# Machine-learning estimates (not calculations)

Formula  Space group  Method  Remark  Result
KS$_2$AtO$_8$  C2/m, No. 12  ML-r2SCAN, quasi-harmonic to first order  -  mean linear thermal expansion at 300 K by r2SCAN 25.5 10⁻⁶/K
glassy Si-La-O-N (cation ratio Si:La = 96:4, N/(N+O) = 0.22)  -  ML-DFT (r2SCAN)  a learned potential made the glass  predicted gap with tail states 3.56 eV
In0.25Ga0.75As0.6875Sb0.3125/Zn0.9375Mg0.0625S0.1875Se0.8125 on InP(001)  -  ML-HSE06 + spin-orbit coupling  this method failed a lab check  hole barrier from the first layer into the second 1.18 eV
La$_2$VReSb$_2$O$_{12}$  P2$_1$/m, No. 11  ML-DFT (r2SCAN)  -  mean electron effective mass 8.5 electron masses
P$_3$CsTe$_4$  I$\bar{4}$2m, No. 121  ML-r2SCAN+rVV10  -  predicted band gap 1.16 eV
Cs6RbUTe5Se5  P-1  ML-r2SCAN+rVV10  -  hole mass 5.0 m_e
Cu$_4$OI$_2$  I$\bar{4}$2m, No. 121  ML-hybrid DFT (HSE06)  -  predicted band gap 1.40 eV
TiAsCO$_5$  Cmce, No. 64  ML-r2SCAN+U+rVV10  -  formation energy -1.89 eV per atom